Estimates, from a fitted model

# ML-estimated fundamental band gap [electron-volts]; ML-estimated bulk modulus K [gigapascals]; ML-estimated Debye temperature θ_D [kelvin]; ML-estimated average volume per atom [Å³]; ML-estimated thermal conductivity [W/(cm K)]
Sr5Si2N6 (space group C2/m) 2.67 89 360 16.57 0.023
Sn0.25Sr0.75F2 6.01 65 326 15.81 0.014
HoFe0.97Al0.03O3 2.15 189 483 11.22 0.047
ScAgZrSe4 1.01 65 207 24.1 0.010
Na2Cd3Cl8 4.99 21.5 187 25.0 0.009
SnS0.26Se0.74 0.92 34.4 195 26.0 0.011
NdK3Be3Te6 2.08 23.0 181 31.0 0.009
C6P 2.76 95 732 9.91 0.77
BaGe0.01Si0.99O3 6.43 66 368 16.04 0.020
Ca4Sc6B4S3O25 5.55 92 505 11.93 0.029
Ca2.94Fe2Si3Pb0.06O12 2.80 156 710 11.02 0.072
Cu0.422Ag0.8Ga5.187Se7.591 1.77 47.1 239 24.1 0.019
LaDy3S6 2.32 78 284 23.3 0.015
ordered Cs0.5Rb0.5ZrSe4 1.69 21.3 171 30.5 0.0072
CaMg1.7Zn0.3N2 (space group P-3m1) 2.95 104 607 13.38 0.046
H7N11 (space group P-1) 4.61 9.7 282 9.77 0.030
ZrS0.1Se1.9 1.11 36.4 221 24.9 0.047
BiSbTe1.7Se1.3 (space group R-3m) 0.22 45.2 174 30.4 0.009
B14Ga4O33Sr6 4.94 74 457 11.04 0.029
K2Ge2Pd 1.16 26.0 203 28.7 0.013
KTi2Se6Bi 0.71 27.5 177 26.6 0.0060
Al0.98In0.02N 5.78 207 918 10.53 0.52
GaAs0.25N0.75 1.62 146 507 13.75 0.20
RbV0.8Ru0.2O3 1.66 34.5 266 17.00 0.014